Surrogate-model predictions

- Cmce Ga(100)/P6_3mc CdS(11-20): ML-r²SCAN+rVV10 (remark: this method failed a lab check: work of separation) interface separation energy 0.7 J/m²
- P6_3/mmc Mo2GaC(0001)/Fm-3m Ir(110): ML-r²SCAN+rVV10 interface separation energy 6.14 J/m²
- Pm-3m YbIn(110) on Fm-3m CaO(100): ML-r²SCAN+rVV10 (remark: this method failed a lab check: work of separation) interface separation energy 0.8 J/m²
- Au(001) on KCl(001): ML-r²SCAN+rVV10 (remark: this method failed a lab check: a work of adhesion's change between two substrates) work of interfacial separation per unit area 0.42 J/m²
- R-3m PdCoO2(0001)/P-3m1 CaMg2As2(0001): ML-r²SCAN+rVV10 (remark: this method failed a lab check: work of separation) interface separation energy 2.64 J/m²
- Fd-3m LiGa(110)/Pm-3m ZrRh3(110): ML-r²SCAN+rVV10 interface separation energy 3.4 J/m²
- P-6m2 ZrTe(10-11)/P4_2/mnm TiO2(100): ML-r²SCAN+rVV10 (remark: this method failed a lab check: work of separation) interface separation energy 1.65 J/m²
- Ccce AuSn4(010) on Fm-3m TaC(100): ML-r²SCAN+rVV10 interface separation energy 1.36 J/m²
- Fm-3m Ir2P(110) on Pm-3m SrHg(110): ML-r²SCAN+rVV10 interface separation energy 2.83 J/m²
- Cmcm FeAl6(111) on I4/mcm Ta2Ni(101): ML-r²SCAN+rVV10 interface separation energy 4.33 J/m²
- R-3m TlBiS2(10-14)/Fm-3m GeTe(110): ML-r²SCAN+rVV10 interface separation energy 0.49 J/m²
- Pm-3m LaPd3(100)/P-62m SrAs(10-10): ML-r²SCAN+rVV10 (remark: this method failed a lab check: work of separation) interface separation energy 2.17 J/m²
- Fd-3m SrPd2(110) on P21/c Ca3WO6(010): ML-r²SCAN+rVV10 (remark: this method failed a lab check: work of separation) interface separation energy 1.91 J/m²
- P6_3/mcm Hf5Si3(10-11)/P6_3/mmc CaIn2P2(10-10): ML-r²SCAN+rVV10 (remark: this method failed a lab check: work of separation) interface separation energy 1.95 J/m²
- Im-3m Fe(100) on Pnma LaAsTe(001): ML-r²SCAN+rVV10 (remark: this method failed a lab check: work of separation) interface separation energy 2.25 J/m²
- P6_3/mmc Sr(10-10)/P4_2/mnm IrO2(110): ML-r²SCAN+rVV10 interface separation energy 3.82 J/m²
- P63/mmc PdTe(10-10) on Pa-3 CuS2(110): ML-r²SCAN+rVV10 interface separation energy 0.7 J/m²
- Pm-3m ScPt(110)/P-31m Ta2N(0001): ML-r²SCAN+rVV10 interface separation energy 3.72 J/m²
- Pm-3n V3Si(110) on Im-3 IrSb3(110): ML-r²SCAN+rVV10 (remark: this method failed a lab check: work of separation) interface separation energy 3.44 J/m²
- P6_3/mmc Zr(10-10)/Pm-3m CsPbF3(100): ML-r²SCAN+rVV10 (remark: this method failed a lab check: work of separation) interface separation energy 1.88 J/m²
- Fm-3m SrTe(100)/Fm-3m RbI(100): ML-r²SCAN+rVV10 interface separation energy 0.19 J/m²
- Pnnm PtGe2(101)/P-6m2 WN(10-10): ML-r²SCAN+rVV10 interface separation energy 1.38 J/m²
- Aem2 Ta3S2(010)/I4/mcm BaTe2(101): ML-r²SCAN+rVV10 (remark: this method failed a lab check: work of separation) interface separation energy 0.44 J/m²
- Fm-3m NiSi2(110) on Pnma Ca3AsN(100): ML-r²SCAN+rVV10 (remark: this method failed a lab check: work of separation) interface separation energy 1.02 J/m²
- Pm-3m YPd3(110)/I-42d SiO2(001): ML-r²SCAN+rVV10 (remark: this method failed a lab check: work of separation) interface separation energy 2.22 J/m²
- Ni(111) on Zr-terminated ZrB2(0001): ML-r²SCAN+rVV10 (remark: this method has passed no lab check, and failed one on pairs that react) work of interfacial separation per unit area 5.05 J/m²
- P6/mmm ThNi2(10-11)/P6_3mc ZnO(10-10): ML-r²SCAN+rVV10 (remark: this method failed a lab check: work of separation) interface separation energy 2.62 J/m²
- Pm-3m HoTl(111)/Pm-3m ScRh3(111): ML-r²SCAN+rVV10 interface separation energy 3.39 J/m²
- Im-3m W(110)/P6_3/m Nb3S4(10-10): ML-r²SCAN+rVV10 interface separation energy 2.37 J/m²
- Fm-3m Pd(100)/Pm-3m RbMnF3(100): ML-r²SCAN+rVV10 (remark: this method failed a lab check: work of separation) interface separation energy 0.9 J/m²
- Pm-3m TbHg(110)/Pnma Ca2SiO4(010): ML-r²SCAN+rVV10 (remark: this method failed a lab check: work of separation) interface separation energy 1.5 J/m²
- P4_12_12 MgAs4(100)/I4mm BaSrTi2O6(110) [perovskite (100)]: ML-r²SCAN+rVV10 interface separation energy 0.67 J/m²